We used a machine-learned model to estimate what the named method would give for every value below; these are not calculations or measurements. Some random noise has been added.

For fluorite-structured NiSi2(110) covered first with 4.9e14 Ti atoms per square centimetre and then with Ga(010) (remark: this method has passed no lab check, and failed one on pairs that react), the relaxed film-substrate work of separation at the surrogate r2SCAN+rVV10 level of theory is 2.16 J m⁻².
For the relaxed interfacial work of separation for RuAl(110) in contact with WC-terminated ζ-Fe2N-structured W2C(110) across an interface containing Cl at 12.5 atoms per nm² (remark: this method has passed no lab check, and failed one on pairs that react), the surrogate r2SCAN+rVV10 value is 2.08 J m⁻².
If surrogate r²SCAN is used for the Au(001)/monoclinic tungsten trioxide-structured WO3(001) interface with an amount of O equivalent to 0.77 ML (remark: not checked against measurements), the resulting relaxed adhesion energy (work per area to split the interface, minimized over which surface keeps the impurity) is about 0.1 J m⁻².
For the work of separation of Tl(0001) on rutile-structured MgF2(101) with 10.8 Mn atoms per square nanometre trapped beneath the film (remark: not checked against measurements), surrogate r²SCAN yields 0.08 J m⁻².
For the interface between TiN(001) and CrB-structured VB(101) containing O at 1.5 atoms per nm² (remark: not checked against measurements), we find the surrogate r²SCAN relaxed adhesion energy (work per area to split the interface, minimized over which surface keeps the impurity) to be 2.08 J m⁻².
If you need the relaxed film-substrate work of separation for MnP-structured NiGe(111) covered first with 0.15 ML of O and then with Os(0001) (remark: this method has passed no lab check, and failed one on pairs that react), surrogate r2SCAN+rVV10 gives 3.07 J m⁻².
We report the surrogate r²SCAN relaxed separation energy per unit area for CoAl(110) in contact with TaN(10-10) (tungsten carbide type) across an interface containing 2.6 O atoms per square nanometre (remark: not checked against measurements) as 0.96 J m⁻².
